Estimated by a model fitted to DFT

I4/mmm Gd2BiO2(001) on P-4m2 AlInP2(112) [zincblende (110)] by ML-predicted r²SCAN+rVV10 (remark: this method failed a lab check: work of separation) → work of separation 1.87 J/m²
R-3m RbErS2(0001) on I-42d CdSnP2(110) by ML-predicted r²SCAN+rVV10 → work of separation 0.24 J/m²
CeO₂(111) covered by Al(100) by ML-predicted r²SCAN+rVV10 (remark: this method failed a lab check: work of separation) → work of separation 1.59 J/m²
V(110)/TiAl-terminated antiperovskite-type Ti₃AlC(111) interface by ML-predicted r²SCAN+rVV10 (remark: this method has passed no lab check, and failed one on pairs that react) → work of separation 4.78 J/m²